Estimates, from a fitted model

Columns: ML-estimated band gap [eV]; ML-estimated bulk modulus [gigapascals]; ML-estimated volume per atom [Å³]; ML-estimated total thermal conductivity [W/(m K)]
In₁.₀₄Cu₀.₉₆O₂.₁: 2.05 153 13.58 9.9
Ba₀.₉Sr₀.₁S: 3.70 47.4 32.0 2.70
ordered Si₀.₅Sn₀.₅Te₂: 0.71 20.7 33.1 1.02
TiCo0.64Ni0.36O3 (R-3): 2.21 180 10.30 3.35
B2TiO4(OH)2: 3.88 41.3 9.89 4.06
Fe0.94Co0.06Se: 0.90 36.0 18.83 3.16
PbSb₀.₉As₀.₁O₂Br (I4/mmm, no. 139): 2.69 42.7 20.3 0.70
O₈Rb₄V₂Zn: 3.55 39.6 17.80 1.12
Bi₂Te₂.₄₈S₀.₅₂: 0.25 37.4 32.4 1.02
CaC2Pb2O6F2: 4.52 70 13.16 1.00
CsPb₂Br₃.₂₁Cl₁.₇₉: 3.91 14.8 32.6 0.311
OPSbSr₄: 1.49 49.4 28.2 1.16
BaKP: 1.31 27.4 33.9 1.22
In₀.₁₅Ga₀.₈₅N (P6₃mc, no. 186): 2.77 180 12.00 26.5
Sb2Te5: 0.48 26.3 32.9 1.10
CaF₉Re: 3.63 21.0 14.13 1.14
BiNaOS: 1.46 46.1 19.52 1.20
Ca₃Si₀.₃₈Ge₀.₆₂O: 0.81 67 21.2 1.39
BiSe2: 0.72 34.5 27.4 1.05
In₄Mg₅S₇Te₄: 2.49 38.6 26.1 1.72
PbTe₀.₆Se₀.₂₈Co₀.₀₇S₀.₀₅: 0.29 41.3 30.5 0.65
KLaS₄Si: 3.86 27.2 25.5 1.18
BFe₂Nb₃O₁₂: 2.40 163 11.49 3.51
ClGaO₅Tl₆ (F-43m, no. 216): 2.11 35.5 21.5 0.84